Calculated results with some random noise added

wurtzite GaN (space group P63mc), complex of an As atom occupying a N site and P on the N site by approximate HSE06 => E(+2/+1) − E_VBM 0.49 eV
α-Al2O3, nearest-neighbor pair of an Al vacancy and substitutional Hf on the Al sublattice by approximate HSE06 => -2/-3 level, VBM-referenced 8.2 eV
bixbyite In2O3, first-neighbour pair formed by the C-on-O substitution and the Ge-on-In substitution by approximate HSE06 (remark: at or just beyond a band edge in HSE06) => +3/0 thermodynamic level (from VBM) 2.73 eV
low quartz (SiO2), single C atom replacing Si with one C atom in place of a host O atom as its nearest neighbour by approximate HSE06 => position of the +2/+1 level above the VBM 2.12 eV
2H-MoS2, Nb on Mo's site next to P on S's site by approximate HSE06 => E(-1/-2) − E_VBM 0.99 eV
beta-Si3N4, Si on N's site next to Si on N's site by approximate HSE06 => transition level above valence band (+2/0) 0.92 eV
rock-salt MgO, Al substituting for Mg next to a missing Mg atom by approximate HSE06 => (+2/+1) level measured from the valence band maximum 0.05 eV
monoclinic ZrO2, C on O's site next to La on Zr's site by approximate HSE06 (remark: the host may rearrange around C_O–La_Zr(+5); C_O–La_Zr(+5) may not be converged) => +5/+3 level, VBM-referenced 2.02 eV
4H-SiC (space group P63mc), C on the Si site next to O at a C site by approximate HSE06 => location of ε(+2/+1) above the valence band edge 1.12 eV
diamond cubic Si (space group Fd-3m), Sn on Si's site next to interstitial Cu by approximate HSE06 => location of ε(+1/0) above the valence band edge 0.5 eV
2H-WSe2 (space group P63/mmc), 1NN complex of a vacancy left by a missing W atom with the Nb_W substitutional defect by approximate HSE06 => thermodynamic 0/-1 level above the valence band 0.38 eV
wurtzite AlN, substitutional C on the N site as a nearest neighbour of substitutional O on the N site by approximate HSE06 => E(0/-2) − E_VBM 5.62 eV
Si2N2O (space group Cmc21), vacancy of N next to interstitial H by approximate HSE06 (remark: v_N–H_i(0) can rearrange into a lower defect; v_N–H_i can rearrange into a lower defect) => +2/0 level, VBM-referenced 1.47 eV
ZrSiO4 (space group I41/amd), nearest-neighbour configuration of Y occupying one Zr site and N at a site normally held by O by approximate HSE06 (remark: N_O–Y_Zr(+4) may not be converged; the host may rearrange around N_O–Y_Zr(+1); the host may rearrange around N_O–Y_Zr(+4)) => (+4/+1) level measured from the valence band maximum 1.2 eV
anatase TiO2, one F atom in place of a host O atom with N on the O sublattice as its nearest neighbour by approximate HSE06 (remark: F_O–N_O(+8) may not be converged; F_O–N_O(+6) has rearranged away from the named sites; F_O–N_O(+6) may not be converged) => (+8/+6) level measured from the valence band maximum 0.63 eV
ferroelectric orthorhombic HfO2, single H interstitial as a nearest neighbour of a single Sc atom replacing Hf by approximate HSE06 => location of ε(0/-2) above the valence band edge 4.35 eV
HfZrO4 (space group Pc), complex of W in place of one Hf atom and an Y atom occupying a Zr site, an ordered alloy by approximate HSE06 (remark: some electrons of W_Hf–Y_Zr(-4) may be the host's own) => ε(-3/-4) − E_V 5.38 eV
rutile GeO2 (space group P42/mnm), As on Ge's site next to a vacancy of Ge by approximate HSE06 (remark: As_Ge–v_Ge can rearrange into a lower defect) => transition level above valence band (-2/-3) 2.27 eV
bixbyite Y2O3, Hf occupying one Y site and the O monovacancy side by side by approximate HSE06 => transition level for 0/-1 relative to the VBM 5.29 eV
zinc-blende GaAs (space group F-43m), C on As's site next to a vacancy of Ga by approximate HSE06 (remark: C_As–v_Ga can rearrange into a lower defect) => thermodynamic -1/-2 level above the valence band 0.65 eV
hexagonal BN, complex of an Al_B substitution and C on the N site by approximate HSE06 => transition level above valence band (0/-1) 2.09 eV
germanium, vacancy on the Ge sublattice immediately neighbouring the Ge vacancy by approximate HSE06 => transition level for -3/-4 relative to the VBM 0.38 eV
wurtzite ZnO (space group P63mc), F_O-Sn_Zn pair by approximate HSE06 => (+3/+1) level measured from the valence band maximum 1.82 eV
zinc-blende GaP (space group F-43m), complex of O at a P site and Te replacing a P atom by approximate HSE06 (remark: the host may rearrange around O_P–Te_P(0)) => thermodynamic +2/0 level above the valence band 1.01 eV